A fitted model's guesses for known or invented materials (not calculations)

ML-HSE06 + SOC gives Si0.25Ge0.75/Si0.1875Ge0.8125 on Si0.5Ge0.5(001) (remark: this method failed a lab check) a valence band discontinuity ΔE<sub>v</sub> (positive if higher in Si<sub>0.25</sub>Ge<sub>0.75</sub>) of -0.07 eV.

ML-HSE06 + SOC predicts that the MgTe–InAs<sub>1−x</sub>P<sub>x</sub> (x = 0.625) heterointerface grown on CdTe(001) (remark: this method failed a lab check) has a valence band discontinuity ΔE<sub>v</sub> (positive if higher in MgTe) of -0.88 eV.

ML-HSE06 + SOC gives the In<sub>x</sub>Ga<sub>1−x</sub>P (x = 0.25)–Al<sub>x</sub>Ga<sub>1−x</sub>As (x = 0.0625) heterointerface grown on Al<sub>0.375</sub>Ga<sub>0.625</sub>P(001) (remark: this method failed a lab check) a valence band discontinuity ΔE<sub>v</sub> (positive if higher in In<sub>0.25</sub>Ga<sub>0.75</sub>P) of -0.55 eV.

ML-HSE06 + SOC predicts that GaAs0.125Sb0.875/In0.8125Al0.1875As on InP(001) (remark: this method failed a lab check) has a valence band discontinuity ΔE<sub>v</sub> (positive if higher in GaAs<sub>0.125</sub>Sb<sub>0.875</sub>) of 0.77 eV.

ML-HSE06 + SOC predicts that the AlSb–GaAs<sub>1−x</sub>Sb<sub>x</sub> (x = 0.8125) heterointerface grown on In<sub>0.875</sub>Al<sub>0.125</sub>As(001) (remark: this method failed a lab check) has a valence band discontinuity ΔE<sub>v</sub> (positive if higher in AlSb) of -0.32 eV.

ML-HSE06 + SOC gives the GaSb–Al<sub>x</sub>Ga<sub>1−x</sub>Sb (x = 0.4375) heterointerface grown on InP(001) (remark: this method failed a lab check) a valence band discontinuity ΔE<sub>v</sub> (positive if higher in GaSb) of 0.20 eV.

ML-HSE06 + SOC gives the ZnSe<sub>1−x</sub>Te<sub>x</sub> (x = 0.75)–GaSb heterointerface grown on InP(001) (remark: this method failed a lab check) a valence band discontinuity ΔE<sub>v</sub> (positive if higher in ZnSe<sub>0.25</sub>Te<sub>0.75</sub>) of -0.99 eV.

ML-HSE06 + SOC predicts that the GaP<sub>1−x</sub>Sb<sub>x</sub> (x = 0.625)–GaAs<sub>1−x</sub>Sb<sub>x</sub> (x = 0.125) heterointerface grown on GaP(001) (remark: this method failed a lab check) has a valence band discontinuity ΔE<sub>v</sub> (positive if higher in GaP<sub>0.375</sub>Sb<sub>0.625</sub>) of 0.50 eV.

ML-HSE06 + SOC gives the Hg<sub>x</sub>Mg<sub>1−x</sub>S (x = 0.4375)–In<sub>0.125</sub>Ga<sub>0.875</sub>As<sub>0.625</sub>P<sub>0.375</sub> heterointerface grown on Ge(110) (remark: this method failed a lab check) a valence band discontinuity ΔE<sub>v</sub> (positive if higher in Hg<sub>0.4375</sub>Mg<sub>0.5625</sub>S) of -1.28 eV.

ML-HSE06 + SOC predicts that Al0.0625Ga0.9375As0.6875P0.3125/In0.375Ga0.625P on GaAs0.875Sb0.125(110) (remark: this method failed a lab check) has a valence band discontinuity ΔE<sub>v</sub> (positive if higher in Al<sub>0.0625</sub>Ga<sub>0.9375</sub>As<sub>0.6875</sub>P<sub>0.3125</sub>) of 0.31 eV.

ML-HSE06 + SOC gives ZnS0.6875Te0.3125/AlAs0.8125P0.1875 on ZnTe(001) (remark: this method failed a lab check) a valence band discontinuity ΔE<sub>v</sub> (positive if higher in ZnS<sub>0.6875</sub>Te<sub>0.3125</sub>) of -0.05 eV.

ML-HSE06 + SOC predicts that the MgS–Si<sub>0.15625</sub>Ge<sub>0.75</sub>Sn<sub>0.09375</sub> heterointerface grown on GaAs(001) (remark: this method failed a lab check) has a valence band discontinuity ΔE<sub>v</sub> (positive if higher in MgS) of -2.49 eV.

ML-HSE06 + SOC predicts that Cd0.125Zn0.875O/GaN on ZnO(0001) (remark: this method failed a lab check) has a valence band discontinuity ΔE<sub>v</sub> (positive if higher in Cd<sub>0.125</sub>Zn<sub>0.875</sub>O) of 0.12 eV.

ML-HSE06 + SOC gives the AlSb–Hg<sub>0.4375</sub>Cd<sub>0.25</sub>Mg<sub>0.3125</sub>S<sub>0.875</sub>Se<sub>0.125</sub> heterointerface grown on AlP<sub>0.25</sub>Sb<sub>0.75</sub>(001) (remark: this method failed a lab check) a valence band discontinuity ΔE<sub>v</sub> (positive if higher in AlSb) of 1.41 eV.

ML-HSE06 + SOC gives the In<sub>x</sub>Al<sub>1−x</sub>P (x = 0.5)–Si<sub>1−x</sub>Ge<sub>x</sub> (x = 0.75) heterointerface grown on GaAs(001) (remark: this method failed a lab check) a valence band discontinuity ΔE<sub>v</sub> (positive if higher in In<sub>0.5</sub>Al<sub>0.5</sub>P) of -1.13 eV.

ML-HSE06 + SOC gives the In<sub>0.125</sub>Al<sub>0.3125</sub>Ga<sub>0.5625</sub>As<sub>0.375</sub>P<sub>0.625</sub>–In<sub>x</sub>Al<sub>1−x</sub>P (x = 0.0625) heterointerface grown on AlP<sub>0.625</sub>Sb<sub>0.375</sub>(001) (remark: this method failed a lab check) a valence band discontinuity ΔE<sub>v</sub> (positive if higher in In<sub>0.125</sub>Al<sub>0.3125</sub>Ga<sub>0.5625</sub>As<sub>0.375</sub>P<sub>0.625</sub>) of 0.45 eV.